Surrogate-model predictions

{"formula": "rutile GeO2", "sg": "P42/mnm", "case": "vacancy of Ge next to interstitial K", "xc": "ML-estimated HSE06", "binding energy of the complex (isolated defects minus complex) for (Va_Ge–K_i)′ formed from Va_Ge′′ + K_i• [eV]": 2.61}
{"formula": "monoclinic HfO2", "case": "Al dopant on a Hf site paired with a P dopant on a Hf site (AlHf–PHf)", "xc": "ML-predicted HSE06", "binding energy of the complex (isolated defects minus complex) for (Al_Hf–P_Hf)•• formed from Al_Hf• + P_Hf• [eV]": 0.68}
{"formula": "Si", "case": "lattice vacancy paired with a Cu interstitial (Va_Si–Cu_i)", "xc": "ML-HSE06", "binding energy of the complex (isolated defects minus complex) for (Va_Si–Cu_i)′ formed from Va_Si′′ + Cu_i• [eV]": 2.03}
{"formula": "orthorhombic F3Y", "case": "Sn diffusing interstitially, charge state 0", "xc": "ML-r2SCAN", "migration barrier [eV]": 0.66}
{"formula": "orthorhombic NiSi", "case": "migration of the Cd_Si–Va_Si pair", "xc": "surrogate r2SCAN", "migration barrier [eV]": 1.95}
{"formula": "monoclinic Ga2O3", "case": "Y dopant on a Ga site paired with a Cu interstitial (Y_Ga–Cu_i)", "xc": "surrogate HSE06", "remark": "shallow levels aren't counted", "(1−/1+) transition level below the conduction band [eV]": 0.14}
{"formula": "HfSiO4", "sg": "I41/amd", "case": "Al on Si's site next to Re on Hf's site", "xc": "ML-estimated HSE06", "remark": "shallow levels aren't counted", "(4−/3−) transition level above the valence band [eV]": 6.91}
{"formula": "CdTe", "case": "migration of the Be_Cd–Va_Cd pair, charge state -2", "xc": "ML-r2SCAN", "migration barrier [eV]": 1.59}
{"formula": "alpha-Al2O3", "sg": "R-3c", "case": "Ge on Al's site next to interstitial Li", "xc": "ML-HSE06", "remark": "shallow levels aren't counted", "(1−/0) acceptor level above the valence band [eV]": 7.1}
{"formula": "beta-Si3N4", "sg": "P63/m", "case": "Ba on Si's site next to interstitial Na", "xc": "estimated HSE06", "remark": "shallow levels aren't counted", "(1+/2+) double donor level above the valence band [eV]": 0.14}
{"formula": "cubic Y2O3", "sg": "Ia-3", "case": "Li on Y's site next to interstitial Li", "xc": "ML-predicted HSE06", "binding energy of the complex (isolated defects minus complex) for (Li_Y–Li_i)•• formed from Li_Y• + Li_i• [eV]": 0.52}
{"formula": "m-O2Zr", "case": "Cr interstitial paired with a Li interstitial (Cr_i–Li_i)", "xc": "surrogate HSE06", "binding energy of the complex (isolated defects minus complex) for (Cr_i–Li_i)•• formed from Cr_i• + Li_i• [eV]": -0.04}
{"formula": "CaF2", "sg": "Fm-3m", "case": "As dopant on a Ca site paired with a Mg dopant on a Ca site (AsCa–MgCa)", "xc": "ML-estimated HSE06", "remark": "shallow levels aren't counted", "(2+/3+) triple donor level below the conduction band [eV]": 7.09}
{"formula": "hexagonal La2O3", "case": "Ba dopant on a La site paired with a vanadium interstitial", "xc": "ML-HSE06", "remark": "shallow levels aren't counted", "(2−/1−) double acceptor level above the valence band [eV]": 4.83}
{"formula": "4H-CSi", "sg": "P6_3mc", "case": "vacant Si site paired with a Na interstitial (Va_Si–Na_i)", "xc": "ML-predicted HSE06", "binding energy of the complex (isolated defects minus complex) for (Va_Si–Na_i)′′′ formed from Va_Si′′′′ + Na_i• [eV]": 3.96}
{"formula": "GaInO4Zn", "sg": "P2/m", "case": "Mn dopant on a Zn site paired with a Zr dopant on a Zn site (MnZn–ZrZn), compositionally ordered alloy", "xc": "estimated HSE06", "binding energy of the complex (isolated defects minus complex) for neutral pair from neutral constituents [eV]": 0.14}
{"formula": "GaSb", "case": "Au diffusing interstitially, charge state +1", "xc": "estimated r2SCAN", "migration barrier [eV]": 0.33}
{"formula": "HfZrO4", "sg": "Pc", "case": "Be on Zr's site next to Ta on Hf's site, an ordered alloy", "xc": "ML-HSE06", "binding energy of the complex (isolated defects minus complex) for Fermi level at the host's own trapped hole's level [eV]": 0.17}
{"formula": "zinc-blende GaAs", "sg": "F-43m", "case": "O on As's site next to Ti on Ga's site", "xc": "estimated HSE06", "binding energy of the complex (isolated defects minus complex) for neutral pair from neutral constituents [eV]": 0.94}
{"formula": "Ge", "case": "substitutional Hf paired with a Fe interstitial (Hf_Ge–Fe_i)", "xc": "estimated HSE06", "binding energy of the complex (isolated defects minus complex) for neutral pair from neutral constituents [eV]": 0.26}
{"formula": "rock-salt CTa", "case": "migration of the Re_C–Va_C pair", "xc": "surrogate r2SCAN", "migration barrier [eV]": 4.03}
{"formula": "TeZn", "case": "W diffusing interstitially, charge state +2", "xc": "ML-estimated r2SCAN", "migration barrier [eV]": 1.21}
{"formula": "ordered zinc-blende As2GaIn", "case": "W diffusing interstitially, charge state 0", "xc": "ML-estimated r2SCAN", "migration barrier [eV]": 0.91}
{"formula": "C", "sg": "Fd-3m", "case": "B on C's site next to interstitial Co", "xc": "ML-estimated HSE06", "binding energy of the complex (isolated defects minus complex) for (B_C–Co_i)′ formed from B_C′ + Co_i× [eV]": 0.29}